crystal	symmetry	system	functional	formation energy [eV]
Cs9Ag3As2Br6	R-3m	neutral Br vacancy, Br-rich	ML-r²SCAN+rVV10	4.29